Machine-learning estimates, not calculations

Within ML-predicted r2SCAN+rVV10, the FeGa3(111) (P42/mnm)/BaAgP(0001) (P63/mmc) interface is found to have a W_sep of 1.28 J m-2. the Mo3Te4(11-20) (R-3)/AlAs(110) (F-43m) interface was studied in ML-predicted r2SCAN+rVV10 (remark: this method failed a lab check: work of separation), where its W_sep equals 0.55 J m-2. the PbS(110) (Fm-3m)/RbAu(100) (Pm-3m) interface was studied in ML-predicted r2SCAN+rVV10, where its W_sep equals 0.72 J m-2. Within ML-predicted r2SCAN+rVV10, a film of Cu(001) on Ta2O5(111) (remark: this method failed a lab check: a work of adhesion's change between two substrates) is found to have a W_sep of 1.04 J m-2. Within ML-predicted r2SCAN+rVV10, P6/mmm YCo5(10-10) on I4/mmm TiAl3(112) is found to have a W_sep of 4.07 J m-2. Within ML-predicted r2SCAN+rVV10, the Pb(100) (Fm-3m)/NbN(100) (Fm-3m) interface is found to have a W_sep of 1.05 J m-2. Within ML-predicted r2SCAN+rVV10, Pm-3m MgAg(110) on P2/c ScTaO4(010) (remark: this method failed a lab check: work of separation) is found to have a W_sep of 1 J m-2. Within ML-predicted r2SCAN+rVV10, La(111) on SrF2(110) (fluorite structure) (remark: this method failed a lab check: a work of adhesion's change between two substrates) is found to have a W_sep of 0.9 J m-2. Within ML-predicted r2SCAN+rVV10, the YH2(110) (Fm-3m)/Nb6C5(110) (C2/m) interface is found to have a W_sep of 2.42 J m-2. Within ML-predicted r2SCAN+rVV10, the CsPbBr3(010) (Pnma)/CdS(100) (F-43m) interface is found to have a W_sep of 0.69 J m-2. Ima2 Ba2In2O5(100) on P212121 As2O5(100) was studied in ML-predicted r2SCAN+rVV10, where its W_sep equals 2.37 J m-2. Within ML-predicted r2SCAN+rVV10, the VNi3(112) (I4/mmm)/As2O5(110) (P212121) interface (remark: this method failed a lab check: work of separation) is found to have a W_sep of 2.24 J m-2. the Nb5Se4(110) (I4/m)/ZrH2(112) (I4/mmm) interface was studied in ML-predicted r2SCAN+rVV10, where its W_sep equals 1.53 J m-2. P63/mmc Tm(0001) on R32 Ni3Se2(10-11) was studied in ML-predicted r2SCAN+rVV10, where its W_sep equals 3.15 J m-2. Fm-3m NbC(100) on P4/mmm MnPt(001) was studied in ML-predicted r2SCAN+rVV10, where its W_sep equals 2.96 J m-2. the W2B(001) (I4/mcm)/CaHBr(001) (P4/nmm) interface was studied in ML-predicted r2SCAN+rVV10 (remark: this method failed a lab check: work of separation), where its W_sep equals 0.4 J m-2.